ML estimates (not first-principles results)

Crystal & Symmetry & Theory & Lowest principal unscreened plasma frequency [eV] \\
\hline
monoclinic Y-Pt-Bi compound YPt$_{2}$Bi$_{2}$ & No. 11 & ML-r2SCAN+rVV10 & 2.30 \\